Rough figures, taken from calculations and perturbed at random

| compound | system | method | (+3/+2) level measured from the valence band maximum [eV] |
|---|---|---|---|
| wurtzite GaN | Ga atom at an interstitial site | approximate HSE06 | 2.01 |